Estimates, from a fitted model

# ML-estimated transverse acoustic velocity [km·s⁻¹]; ML-estimated enthalpy of formation from the elements [eV/atom]; ML-estimated thermal conductivity [W/(cm K)]
GeCoSb | 3.0 -0.16 0.09
Rb2AgCl3 | 1.5 -1.72 0.0058
Cd2SiH2Se5 | 1.7 -0.50 0.010
OsPt2O6 | 2.7 -0.75 0.39
PrAl4V3Pb6O21 | 2.3 -2.41 0.015
Ni4Sn8.33Sb3.67 | 2.2 -0.22 0.36
Ni6Ge1.43P1.57 (P-62m) | 2.7 -0.41 0.20
AlCr2N | 4.4 -0.53 0.12
Nb0.31Ti0.69FeSb (#216) | 3.0 -0.43 0.080
P2AlGe | 3.3 -0.40 0.14
Ho2WO6 | 2.9 -3.28 0.028
ZrCMn (#194) | 3.8 -0.61 0.10
Dy2As7Rh3Au9 | 1.5 -0.43 0.08
LuPd0.87Co0.13Sb | 2.2 -1.05 0.021